Surrogate-model predictions

Compound & Theory & Remark & Work of separation [J/m²] \\
\hline
orthorhombic YGe(010) grown on rock-salt LiF(100) & ML-estimated r2SCAN+rVV10 & this method failed a lab check: work of separation & 0.5 \\